Estimates, from a fitted model

Table. ML-estimated bandgap [eV].
rhombohedral NaYbS$_{1.84}$Te$_{0.16}$ (R$\bar{3}$m) | 2.42
Ag2LiAsO4 | 2.49
Mn$_{2}$S$_{0.9}$Te$_{0.1}$Se | 2.68
Pb$_{0.94}$Ba$_{0.06}$TiO$_{3}$ | 3.63
tetragonal AgZr$_{0.05}$Al$_{0.95}$Se$_{2}$ (I$\bar{4}$2d) | 2.58
AgBi(GeSe$_{3}$)$_{2}$ | 1.23
Li$_{4}$Bi$_{2}$Se$_{7}$Pb$_{2}$ | 0.69
TaLa$_{2}$NiO$_{6}$ | 3.03
Rb$_{2}$ZnGe$_{3}$Te$_{8}$ | 1.08
LaCoSeO | 0.96
H2Se | 4.24
K1.83Cr0.17O | 1.59
Li$_{5}$GaS$_{4}$ | 3.92
CsEuF$_{0.9}$Br$_{2.1}$ | 2.74
Er$_{4}$Ti(TeO)$_{4}$ | 0.17
Cs$_{2}$AgSb$_{3}$Se$_{6}$ | 1.36